The following values are all machine-learning estimates of the named functional's results, rather than calculations or measurements. Some random noise has been added.

Q: What is the surrogate r²SCAN+rVV10 interfacial work of separation for Si-terminated Ti3SiC2(0001) covered first with 6.7 atoms of S per square nanometre and then with NiAl(110) (remark: this method has passed no lab check, and failed one on pairs that react)? A: 1.3 J m-2.
The surrogate r²SCAN+rVV10 relaxed work of adhesion for the Ir(001)/RuO2(110) interface after the addition of B at 0.55 monolayer coverage (remark: this method has passed no lab check, and failed one on pairs that react) is about 2.8 J m-2.
In surrogate r²SCAN, the relaxed separation work associated with Ba(110) in contact with B-terminated VB2(0001) across an interface containing S at 5.0 atoms per nm² (remark: not checked against measurements) is about 2.1 J m-2.
At the surrogate r²SCAN level, the work of adhesion (energy per area to part the interface into relaxed surfaces, leaving the impurity where the energy is lower) for the Nb(110)/Ta-terminated tungsten carbide-type TaN(0001) stack with 3.1 atoms/nm² of Al between the layers (remark: not checked against measurements) is 3.76 J m-2.
Modelling a layer of NiAl(110) on a substrate of Ti5Si3(10-10) with F at 0.67 monolayer coverage sandwiched between them (remark: this method has passed no lab check, and failed one on pairs that react) with surrogate r²SCAN+rVV10, one finds that the relaxed work of separation (cost per unit area of detaching the film, with the impurity on the more favourable face) is about 1.1 J m-2.
For a system consisting of an overlayer of Sb(0001) on Re-terminated ReB2(0001) with F at an areal density of 4.3 nm^-2 at the buried interface (remark: this method has passed no lab check, and failed one on pairs that react), the surrogate r²SCAN+rVV10 relaxed separation work is about 1.41 J m-2.
Surrogate r²SCAN predicts the relaxed work of adhesion for Pt(001) on Re-terminated ReB2(0001) with 1.4e15 B atoms per square centimetre between them (remark: not checked against measurements) to be 4.07 J m-2.
If surrogate r²SCAN is used for the Ni(111)-on-ZrN(110) interface carrying Mg at 2.3 atoms per nm² (remark: not checked against measurements), the resulting work of adhesion (energy per area to part the interface into relaxed surfaces, leaving the impurity where the energy is lower) is about 3.1 J m-2.
The value we adopt for the surrogate r²SCAN+rVV10 interfacial work of separation (both surfaces relaxed, impurity retained by the one that binds it more strongly) of Cr(110) bonded to La2O3(0001) with 3.7 Mg atoms per square nanometre in between (remark: this method failed a lab check: a work of adhesion's change between two substrates) is about 1.1 J m-2.
Surrogate r²SCAN+rVV10 puts the impurity-modified work of separation for the Sb(0001)/TaN-terminated ε-TaN-type TaN(11-21) junction incorporating H at 12.9 atoms per nm² (remark: this method has passed no lab check, and failed one on pairs that react) at 0.27 J m-2.
With exchange and correlation described by surrogate r²SCAN+rVV10, the work of separation (relaxed separated slabs minus the joined interface, per unit area, with the impurity on its preferred side) for Cu(111) deposited over 9.7e14 atoms/cm² of S on Ni2Si(210) (remark: this method has passed no lab check, and failed one on pairs that react) is 1.75 J m-2.
For Na(110) bonded to baddeleyite-type ZrO2(111) with 12.1 atoms of N per square nanometre in between (remark: this method failed a lab check: a work of adhesion's change between two substrates), we find the surrogate r²SCAN+rVV10 relaxed work of separation (impurity left on the energetically preferred surface) to be 0.79 J m-2.
Within the surrogate r²SCAN+rVV10 approximation, the relaxed work of adhesion for CuZn(110)/TaSi2(11-21) with S at 0.55 monolayer coverage between film and substrate (remark: this method has passed no lab check, and failed one on pairs that react) takes the value about 1.11 J m-2.
The surrogate r²SCAN+rVV10 prediction for the interfacial work of separation of the Mg(0001)-on-B-terminated ScB2(11-21) interface carrying H at an areal density of 8.0 nm^-2 (remark: this method has passed no lab check, and failed one on pairs that react) is about 1.58 J m-2.
With the surrogate r²SCAN+rVV10 functional, the relaxed work of adhesion for Pd2Si(0001) coated with Cu(111), with Cl at a dose of 8.3e14 cm^-2 at the boundary (remark: this method has passed no lab check, and failed one on pairs that react) works out to 0.95 J m-2.
The value we adopt for the surrogate r²SCAN impurity-modified work of separation of Au(111) on SnO2(110) with S at a dose of 7.0e14 cm^-2 between them (remark: not checked against measurements) is 0.0 J m-2.
The entry for the Ir(001)/NaF(001) junction incorporating P impurities at 9.6e14 cm⁻² (remark: this method failed a lab check: a work of adhesion's change between two substrates) records the surrogate r²SCAN+rVV10 work of adhesion (energy per area to part the interface into relaxed surfaces, leaving the impurity where the energy is lower) as about 0.6 J m-2.
